Compound & Space group & Functional & Remark & Result \\
\hline
HfZrPd2Ru2Ga2 & P-4m2 & ML-r2SCAN & - & imaginary part of the interband dielectric function at 1.25 eV 18.9 \\
C8H26O4Pt2 & P-1 & ML-r²SCAN+rVV10 shifted to the HSE06 gap & - & direct absorption coefficient at 589 nm 0.0 per μm \\
Ni3Sn4(001) [C2/m] on MgSc2S4(100) [Fd-3m], lattice match 2 & - & ML-r²SCAN+rVV10 with HSE06 band edges & this method failed a lab check & p-type SBH 2.16 eV \\
tetragonal Ca10PdPtRh8 & P4/mmm & ML-r2SCAN & - & mean ε2 over 800–2500 nm (interband only, no Drude term) 29.5 \\